Estimates, from a fitted model

Columns: ML-estimated thermal conductivity [W/m·K]; ML-estimated Young's modulus [GPa]; ML-estimated rigidity modulus [GPa]; ML-estimated formation enthalpy [eV per atom]
RbY(WO4)2: 2.81 99 38.6 -2.71
V14S5: 6.0 248 93 -0.64
RbGaTe2: 1.16 25.6 10.2 -0.83
Co1.02V0.75Nb2.25S6: 2.93 143 58 -1.12
Na2AgP: 1.54 42.1 16.3 -0.38
K9BiTe6: 0.65 20.0 7.8 -1.03
TbCoTe3 [Pnma]: 1.17 74 29.0 -0.86
VH3O4 [P212121]: 2.58 47.5 18.8 -1.56